Estimated by a model fitted to DFT

According to surrogate r2SCAN+rVV10, Ta5B6(111) deposited on TiAlN2(001) [rock salt (100)] has a work of separation per unit area of 2.53 J/m².

At the surrogate r2SCAN+rVV10 level, LiZn(110) deposited on GaS(0001) (remark: this method failed a lab check: work of separation) shows a work of separation per unit area of 0.54 J/m².

According to surrogate r2SCAN+rVV10, Cu2GeTe3(010) deposited on PrOBr(001) (remark: this method failed a lab check: work of separation) has a work of separation per unit area of 0.21 J/m².

According to surrogate r2SCAN+rVV10, CrB4(100) deposited on NbIr3(110) has a work of separation per unit area of 5.03 J/m².

At the surrogate r2SCAN+rVV10 level, Mo2GaC(10-12) deposited on NiO(100) (remark: this method failed a lab check: work of separation) shows a work of separation per unit area of 1.8 J/m².

According to surrogate r2SCAN+rVV10, hexagonal La(0001) deposited on InGaP2(112) [zincblende (110)] (remark: this method failed a lab check: work of separation) has a work of separation per unit area of 2.29 J/m².

According to surrogate r2SCAN+rVV10, the Si2N2O(110) (sinoite type)/Ag(001) interface (remark: this method failed its lab check) has an interface separation energy of 1.18 J/m².

At the surrogate r2SCAN+rVV10 level, hexagonal C(0001) deposited on TaSi2(0001) shows a work of separation per unit area of 0.45 J/m².

According to surrogate r2SCAN+rVV10, Sr(10-10) deposited on Pb(100) has a work of separation per unit area of 1.22 J/m².

According to surrogate r2SCAN+rVV10, Im-3m Ta(100) on I4/mmm In(101) has a work of separation per unit area of 2.89 J/m².

According to surrogate r2SCAN+rVV10, NbC(100) deposited on NiSi2(110) has a work of separation per unit area of 1.75 J/m².

According to surrogate r2SCAN+rVV10, Fm-3m Pd(111) on R-3m CdCl2(0001) (remark: this method failed a lab check: work of separation) has a work of separation per unit area of 0.54 J/m².

At the surrogate r2SCAN+rVV10 level, LiI(111) deposited on BaZnF4(110) shows a work of separation per unit area of 0.8 J/m².

At the surrogate r2SCAN+rVV10 level, Cmcm ScGe2(010) on Cmcm Fe3Al2Si4(010) shows a work of separation per unit area of 2.98 J/m².

According to surrogate r2SCAN+rVV10, P4/mmm CuAu(001) on Pnma PtSi(011) has a work of separation per unit area of 3.06 J/m².

According to surrogate r2SCAN+rVV10, Sr2Ru3O10(10-1) deposited on Nb2C(011) has a work of separation per unit area of 4.12 J/m².

At the surrogate r2SCAN+rVV10 level, Cmcm YGe(111) on P4/mmm CuAu(101) shows a work of separation per unit area of 2.19 J/m².

According to surrogate r2SCAN+rVV10, rhombohedral MoS2(0001) deposited on AlGaAs2(112) [zincblende (110)] has a work of separation per unit area of 0.25 J/m².

According to surrogate r2SCAN+rVV10, LuNiSb(110) deposited on BaBiO3(010) has a work of separation per unit area of 3.01 J/m².

At the surrogate r2SCAN+rVV10 level, TiSi2(111) (Fddd) deposited on In(001) shows a work of separation per unit area of 1.26 J/m².

At the surrogate r2SCAN+rVV10 level, LaSe(100) deposited on Pd2Si(10-10) shows a work of separation per unit area of 1.99 J/m².

According to surrogate r2SCAN+rVV10, R-3c LaAlO3(10-14) on F-43m BP(110) has a work of separation per unit area of 1.98 J/m².

According to surrogate r2SCAN+rVV10, Fm-3m SrO(100) on P43212 ZnP2(001) has a work of separation per unit area of 0.76 J/m².

At the surrogate r2SCAN+rVV10 level, LaAsTe(001) deposited on BiI3(0001) shows a work of separation per unit area of 0.35 J/m².